Formula & Space group & Method & Formation energy [eV atom⁻¹] \\
\hline
Mn$_3$Sc$_3$Cu$_2$O$_{16}$ & P31m & ML-r²SCAN+U & -1.9 \\